Properties predicted by machine learning for known or invented materials (not calculations).

At the ML-DFT-r2SCAN level, the (-111) face of Ta3Al3Ni3IrRh2 [No. 1] shows a work function of 4.61 eV.

At the ML-DFT-r2SCAN level, the (10-11) surface of Y3AgAl3Si2 [P-62m] shows a work function of 3.41 eV.

At the ML-DFT-r2SCAN level, the (103) face of strontium cobalt telluride (SrCoTe2) [No. 129] shows a work function of 4.20 eV.

At the ML-r²SCAN+rVV10 level, the (110) face of LaMn2GeSi [No. 107] shows a work function of 3.42 eV.